ML estimates (not simulated directly).

| Crystal | Functional | Remark | Separation work [J/m2] |
|---|---|---|---|
| MgI₂(0001) deposited on NbB₂(11-20) | ML-r2SCAN+rVV10 | this method failed a lab check | 0.48 |
| P-6m2 MoC(11-20) on F-43m BP(111)B | ML-r2SCAN+rVV10 | this method failed a lab check | 3.70 |
| Pt(111) deposited on Bi₂Te₂Se(0001) | ML-r2SCAN+rVV10 | this method failed a lab check | 1.36 |
| TiO₂(101) (I4₁/amd) deposited on TiC(100) | ML-r2SCAN+rVV10 | this method failed a lab check | 1.06 |
| Ia-3 Lu2O3(100) on Immm Nb3B4(001) | ML-r2SCAN+rVV10 | this method failed a lab check | 2.26 |
| SrTiN₂(001) deposited on SnWO₄(100) | ML-r2SCAN+rVV10 | this method failed a lab check | 0.78 |
| Sn(110) deposited on MgPdF₆(01-12) | ML-r2SCAN+rVV10 | this method failed a lab check | 2.66 |
| Cmcm NiB(010) on R-3c Ba3W2O9(01-12) | ML-r2SCAN+rVV10 | this method failed a lab check | 0.62 |
| P4/mbm Nb3Si2(100) on Pm-3m Ti3InN(110) | ML-r2SCAN+rVV10 | this method failed a lab check | 4.41 |
| Gd₂Ti₂O₇(110) deposited on NaInSe₂(10-14) | ML-r2SCAN+rVV10 | this method failed a lab check | 0.62 |
| MgPdF₆(11-20) deposited on TiSi₂(001) (Cmcm), coincidence cell 2 | ML-r2SCAN+rVV10 | this method failed a lab check | 4.25 |
| As₂Se₃(010) deposited on PtS₂(0001) | ML-r2SCAN+rVV10 | this method failed a lab check | 0.28 |
| Pb₂ZrTiO₆(110) [perovskite (100)] deposited on ZrGeO₄(001) | ML-r2SCAN+rVV10 | this method failed a lab check | 1.57 |
| Ba₂OTe(001) deposited on Sr₂ZnN₂(001) | ML-r2SCAN+rVV10 | this method failed a lab check | 0.48 |
| Pnnm CaBr2(010) on I4/mmm Bi2O2Se(112) | ML-r2SCAN+rVV10 | this method failed a lab check | 0.44 |
| Cu₃Al(001) deposited on IrO₂(100) | ML-r2SCAN+rVV10 | this method failed a lab check | 3.12 |
| P-3m1 CaMg2As2(0001) on P63/mmc Ti2AlC(0001), fit 2 | ML-r2SCAN+rVV10 | this method failed a lab check | 2.14 |
| P6/mmm SrPd5(10-10) on P42/mnm MoO2(001) | ML-r2SCAN+rVV10 | this method failed a lab check | 2.24 |
| I41md NbP(101) on P-3m1 MgCl2(0001) | ML-r2SCAN+rVV10 | this method failed a lab check | 0.27 |
| WSi₂(110) deposited on K₃Sb(0001) | ML-r2SCAN+rVV10 | this method failed a lab check | 0.70 |
| BiOCl(001) deposited on trigonal Pr₂O₃(0001) | ML-r2SCAN+rVV10 | this method failed a lab check | 0.38 |
| Ag(100) deposited on Sb₂Se₃(100) | ML-r2SCAN+rVV10 | this method failed a lab check | 0.73 |
| β-W(110) deposited on V₂O₅(001) | ML-r2SCAN+rVV10 | this method failed a lab check | 3.40 |
| ErSb(100) deposited on TiN(100), coincidence cell 2 | ML-r2SCAN+rVV10 | this method failed a lab check | 0.93 |
| P63/m Ba4Ta2O9(0001) on Pmc21 ScAlN2(010) [wurtzite (10-10)] | ML-r2SCAN+rVV10 | this method failed a lab check | 1.15 |
| Sc₂Si₂O₇(010) deposited on InSbS₃(001) | ML-r2SCAN+rVV10 | this method failed a lab check | 0.47 |
| Pm-3m LaPd3(111) on Cmcm Ta3N5(001) | ML-r2SCAN+rVV10 | this method failed a lab check | 2.18 |
| Fm-3m Cs2TeBr6(111) on Pm-3m BaSnO3(100), fit 2 | ML-r2SCAN+rVV10 | this method failed a lab check | 0.40 |
| MgAl₂C₂(10-11) deposited on RhF₃(10-14), coincidence cell 3 | ML-r2SCAN+rVV10 | this method failed a lab check | 3.19 |
| Ni₃Si(110) deposited on Ti₅Si₃(10-10) | ML-r2SCAN+rVV10 | this method failed a lab check | 5.38 |
| LiI(110) deposited on ZrSiS(001) | ML-r2SCAN+rVV10 | this method failed a lab check | 0.32 |
| TmAu(111) deposited on Nb₂O₅(100) | ML-r2SCAN+rVV10 | this method failed a lab check | 2.93 |